Ba2In5Sb5 -> ML-estimated coefficient of thermal conductivity: 1.28 W m⁻¹ K⁻¹
In what follows, the ML-estimated lattice thermal conductivity of ZnMoSeS2 is taken as 11.6 W/(m K).
The room-temperature ML-estimated bulk modulus of Sr2Ga comes to 23.8 gigapascals.
Panel (b): EuBiPS4, room-temperature ML-estimated volume per atom 25.1 Å³/atom.
Q: What is the ML-estimated band gap energy of Mo1.25V0.75S3?
A: 0.36 electron volts.
In contrast, Tl0.86In0.8Sn0.14Se2 has an ML-estimated band gap of 1.50 eV.
The room-temperature ML-estimated band gap for CaTi4(FeO4)3 is approximately 1.7 eV.
Ag2ZnScF7 (#74) has a room-temperature ML-estimated atomic volume of 14.01 Å³.
Ga0.52Fe1.48O3    ML-estimated static dielectric constant    19
The ML-estimated temperature of fusion of Cd3Pd5F22 has a value of 780 kelvins.
Sample: Ca2PbAs2. Known ML-estimated Debye temperature: 192 kelvin.
In addition, the ML-estimated energy gap of AsSeRu is 0.58 eV.
fwiw the ML-estimated fundamental band gap of TaBaS0.02N0.98O2 (Pm-3m) is 2.03 electronvolts
As a reference point, RbPrZnCdS4 has an ML-estimated atomic volume of 25 Å³ per atom.
In addition, the ML-estimated bulk modulus of CoTe (Fm-3m) is 103 GPa.
Meanwhile, the ML-estimated Debye temperature θ_D of La4IrZn is 160 K.